compound & space group & case & functional & work function Φ [eV] \\
\hline
La₁₀GaAgGe₄(101) & I4/mcm, no. 140 & - & ML-r2SCAN meta-GGA & 2.8 \\
LaPdBi₂(001) & P4/nmm, no. 129 & - & ML-r²SCAN+rVV10 & 4.5 \\
CoPdBe(110) & I4mm, no. 107 & - & ML-r2SCAN meta-GGA & 4.9 \\
PdIn₄(113) & P4/mmm, no. 123 & - & ML-r2SCAN meta-GGA & 4.1 \\
NdAuRu₃(001) & I4mm, no. 107 & - & ML-r2SCAN meta-GGA & 4.0 \\
Hf₂Se(101) & Pnnm, no. 58 & - & ML-r2SCAN meta-GGA & 3.7 \\
AlRe(131) & Cmmm, no. 65 & - & ML-r2SCAN meta-GGA & 4.7 \\
Mg₉In₂Ga(102) & P4/mmm, no. 123 & - & ML-DFT (PBEsol) & 3.8 \\
Zr₅SiB₂(101) & I4/mcm, no. 140 & - & ML-r2SCAN meta-GGA & 3.3 \\
Mg₁₃Ge₂(12̄1) & P1̄, no. 2 & - & ML-r2SCAN meta-GGA & 3.8 \\
Fe₆AlGe(001) & Pmmn, no. 59 & - & ML-r2SCAN meta-GGA & 4.6 \\
DyNbC4 & P6/mmm & (10-12) surface & ML-DFT (PBEsol) & 3.5 \\